These calculated values have been blurred a little, so none is exact.

Going by approximate HSE06, the migration barrier (within the (0 0 1) plane) for vacancy-mediated zirconium diffusion on the lanthanum sublattice in hexagonal lanthana (P$\bar{3}$m1, No. 164, q=-2) should be 1.90 eV.
We consider the In$_{0.5}$Ga$_{0.5}$As/InP(001) interface, for which the approximate r²SCAN conduction band offset (In0.5Ga0.5As less InP) is about -0.5 eV.
The migration barrier (in all three dimensions) that approximate HSE06 assigns to $\mathrm{Ar_{i}}$ migration in cadmium telluride (q=0) is about 1.00 eV.
The approximate r²SCAN value of the metastable transition level above valence band (-2/-3) for the complex formed by silicon at the hafnium position and tantalum at the hafnium position in HZO (Pc, No. 7, long-range-ordered alloy) (remark: some electrons of Si_Hf–Ta_Hf(-2) may be the host's own) is about 4.3 eV.
As for vacancy-mediated carbon diffusion on the oxygen sublattice in zinc(II) oxide (q=0), the top of the highest hop in which the guest moves with approximate r²SCAN comes out at about 1.06 eV.
The approximate r2SCAN+rVV10 with HSE06 band edges data give the valence offset (film less substrate) for P-3m1 CaZn2P2(0001) on P2/c ZnWO4(010) as about 4.01 eV.
For reference, the approximate HSE06 migration barrier (in all three dimensions) for vacancy-mediated tin diffusion on the magnesium sublattice in magnesia (q=0) is 3.17 eV.
As for the complex formed by antisite carbon on the silicon sublattice and antisite silicon on the carbon sublattice in 4H-silicon carbide, the binding energy (positive if they attract) (between neutral defects) with approximate HSE06 comes out at 2.5 eV.
